YAu in contact with AlGaN2(10-10)
functional: ML-r²SCAN with HSE06 band edges
remark: this method failed a lab check
electron barrier height: 1.8 eV

HfZn2 on Ge(111)
functional: ML-r²SCAN with HSE06 band edges
remark: this method failed a lab check
electron barrier height: 0.5 eV

TaRu on β-Ga2O3(001)
functional: ML-r²SCAN with HSE06 band edges
remark: this method failed a lab check
electron barrier height: 0.1 eV

Zr2Ag in contact with CdZnTe2(001)
functional: ML-r²SCAN with HSE06 band edges
remark: this method failed a lab check
electron barrier height: 0.5 eV

ScRh3 in contact with F-terminated diamond(001)
functional: ML-r²SCAN with HSE06 band edges
remark: this method failed a lab check
electron barrier height: 0.8 eV

Nb3Te4 on ZnS(001)
functional: ML-r²SCAN with HSE06 band edges
remark: this method failed a lab check
electron barrier height: 1.5 eV

YCu5 in contact with AlSb(001)
functional: ML-r²SCAN with HSE06 band edges
remark: this method failed a lab check
electron barrier height: 0.7 eV

Sc5Sn3 in contact with β-Ga2O3(001)
functional: ML-r²SCAN with HSE06 band edges
remark: this method failed a lab check
electron barrier height: -0.1 eV